Estimates, from a fitted model

For each compound: ML-estimated formation enthalpy [eV/at.]; ML-estimated bulk modulus B [GPa]; ML-estimated characteristic Debye temperature [kelvins]; ML-estimated Young modulus [GPa]
NaTaS3, -1.17, 43.3, 240, 51
Pd5Te3 (R-3m), -0.40, 113, 210, 82
In1.1Pd0.9, -0.60, 113, 240, 112
SmGaO3, -3.09, 185, 510, 232
BaP, -1.18, 37.3, 220, 51
Ge4Pt17, -0.23, 239, 220, 167
BiTeRu3Br10, -0.55, 23.3, 140, 27.5
Tb6LuTlO11, -3.59, 139, 360, 161
BiNi2Ti, -0.34, 132, 220, 107
Fe0.0825Ba0.2475VSe2, -1.06, 59, 250, 72
BaO0.6S0.4, -2.70, 57, 240, 73
KSn4Br, -0.50, 26.1, 160, 29.7
SrLu2C2, -0.42, 77, 280, 111
Yb2Pd7Pb3, -0.61, 111, 160, 77
MgZn2Cu, -0.15, 81, 330, 101
MgH, -0.12, 43.4, 560, 65